Rough figures, taken from calculations and perturbed at random.

In approximate HSE06 hybrid DFT, the E$_{CBM}$ - E(2+/+) associated with N on B's site next to Si on B's site in h-BN (P63/mmc) is about 4.7 eV.
For the niobium-vacancy pair (NbSn–VO) in cassiterite (tin(IV) oxide), the approximate HSE06 hybrid DFT pairing energy (neutral pair from neutral constituents, energy released on pairing) is 0.12 eV.
For diffusion of interstitial helium in rock-salt tantalum(IV) carbide, the approximate r2SCAN meta-GGA 3D migration barrier is 1.52 eV.
Approximate HSE06 hybrid DFT predicts the pairing energy (neutral pair from neutral constituents, energy released on pairing) for N on O's site next to interstitial H in monoclinic ZrO2 (P21/c) to be 4.59 eV.
The approximate HSE06 hybrid DFT functional places the E$_{CBM}$ - E(3+/0) for the carbon-silicon pair (CO–SiIn) in bixbyite diindium trioxide (Ia$\bar{3}$, No. 206) (remark: C_O–Si_In(+3) has rearranged away from the named sites; at or just beyond a band edge in HSE06) at about -0.44 eV.
Using approximate r2SCAN meta-GGA, we find that the relative energy of the most stable configuration found at 5.36 Å separation (q = 0, closest pair set to zero) for the fluorine-nitrogen pair (FO–NO) in rhombohedral perovskite lanthanum aluminium oxide is 0.18 eV.
Method: approximate r2SCAN meta-GGA; property: formation energy of a vacancy; structure: In migration by the vacancy mechanism in W (Im-3m, bcc, on W's site, paired with a vacancy of W); value: 3.93 eV.
In the case of a-Ti$_{0.62}$(Si,Ge)0.38/Si$_{0.5}$Ge$_{0.5}$ contact sample no. 1 with S_Ge at film site no. 10 (8 Ti + 1 Si coordination), the Φ$_{Bn}$ shift from approximate r²SCAN (VASP, relaxed) is about 0.08 eV.
We consider an aluminum vacancy (VAl) in rhombohedral lanthanum aluminium oxide (R$\bar{3}$c, No. 167), for which the approximate HSE06 hybrid DFT metastable E$_{CBM}$ - E(2-/3-) is about 4.9 eV.
For reference, the approximate r²SCAN with HSE06 band edges Schottky barrier to the valence band for the Ag$_3$In/AlN(000$\bar{1}$) contact (remark: this method failed its lab check) is about 1.5 eV.
With the approximate r²SCAN+rVV10 with HSE06 band edges functional, the ΔE$_c$ (BaTiO$_3$ relative to SnSe) for a film of tetragonal BaTiO$_3$(210) on SnSe(100) (Pnma) works out to -0.73 eV.
In this work, the pairing energy (E$_F$ at the CBM, energy released on pairing) for the carbon-fluorine pair (CO–FO) in bixbyite diindium trioxide (Ia$\bar{3}$, No. 206) at the approximate HSE06 hybrid DFT level is about 0.20 eV.
When O migration by the vacancy mechanism in Si (Fd-3m, diamond-cubic, on Si's site, paired with a vacancy of Si, charge 0, unpaired electrons: 2) (remark: If the spin changes on the way, to 0 unpaired electrons, the barrier in r2SCAN could be as low as 1.97 eV; If the spin changes on the way, to 0 unpaired electrons, the barrier in HSE06 could be as low as 2.16 eV; In r2SCAN, in the smaller cell, this record's own spin lies at only 1.89 eV at the highest saddle of the path with 0 unpaired electrons) is treated with approximate r2SCAN meta-GGA, the highest TS energy among impurity hops is about 1.4 eV.
